These calculated values have been blurred a little, so none is exact.

The approximate HSE06 with spin–orbit coupling prediction for the hole barrier from the first layer into the second of the junction between GaP0.125As0.875 and AlP0.3125As0.6875 on a (001) GaAs substrate is 0.8 eV.
Method: approximate r2SCAN+rVV10 with HSE06 band edges; property: valence offset (film less substrate); structure: Pnma Ca2GeO4(100) on P-3m1 SrMg2As2(10-11); value: -3.87 eV.
Applied to a scandium–boron defect pair (Sc_Al–B_Al) in wurtzite aluminium nitride, approximate PBE0 gives the transition level above valence band (0/-1) as 5.99 eV.
In the approximate HSE06 with spin–orbit coupling description of the junction between GaN and Ga0.875In0.125N on a (0001) In0.125Ga0.875N substrate (remark: this method failed a lab check: barrier for holes), the hole barrier from the first layer into the second is 0.05 eV.
Next is a zinc–chlorine defect pair (Zn_Ga–Cl_O) in beta-gallia, where approximate PBE0 puts the transition level above valence band (+1/0) at about 0.87 eV.
The approximate r2SCAN+rVV10 with HSE06 band edges functional places the conduction offset (film less substrate) for P6_3/mmc InSe (0001) on a P-3m1 Pr2O2Se (0001) substrate (remark: 4f levels left out) at -3.33 eV.
The approximate r2SCAN (Ansatz) result for the segregation energy per defect of a Σ7(123) grain boundary in Co with P at interstitial site 1 is -1.5 eV.
With exchange and correlation described by approximate r2SCAN with HSE06 band edges, the hole barrier for largely disordered TlZr in contact with a-HfO2, with 7 O/nm² at the interface (remark: a learned potential made the glass; doubtful) is about 4.34 eV.
